Machine-learning estimates (not first-principles results)

amorphous Zn61Sn22Cu17 oxide; ML-r2SCAN+rVV10 (remark: a learned potential made the glass); density 5.95 g/cm3
PtSbRh (space group P$\bar{3}$, trigonal); ML-r2SCAN+rVV10; shear modulus G 42.4 GPa
Sr4Th3TiO12 (space group P-1); ML-r2SCAN+rVV10; shear modulus G 61 GPa
TiIr/3C-SiC(110) interface; ML-r2SCAN meta-GGA; interfacial energy 1.48 J/m²
Cmcm Ta$_3$N$_5$(001)/Pbam Bi$_2$Al$_4$O$_9$(010) stack; ML-r2SCAN+rVV10 with HSE06 band edges; valence band discontinuity ΔE$_v$ (positive if higher in Ta$_3$N$_5$) 1.74 eV
Nb (space group Im$\bar{3}$m, cubic), dilute P dopant; ML-r2SCAN meta-GGA; heat of solution ΔH$_{sol}$ from the pure element -1.41 eV
CsMg$_7$Ir$_6$Pt$_2$Al$_3$Te$_2$ (space group Pmmm, orthorhombic); ML-r2SCAN meta-GGA; ΔE$_f$ -0.77 eV per atom
monolayer GaSe on Co(10-10); ML-r2SCAN+rVV10; work of adhesion W$_{adh}$ for rigid separation 0.79 J/m²
LiSn3 (space group Pm-3m), (111) surface; ML-r2SCAN meta-GGA; work function Φ 3.94 eV
NdMg$_2$ScCr$_2$O$_8$ (space group Pc, monoclinic); ML-r2SCAN+U; incompressibility 182 GPa
CoF$_2$ (space group P4$_2$/mnm, tetragonal), (101) surface; ML-r2SCAN+U; surface energy σ 0.73 J/m²
amorphous Al42Ta31Si27 oxynitride with 5% N; ML-r2SCAN+rVV10 (remark: a learned potential made the glass); density 4.67 g/cm3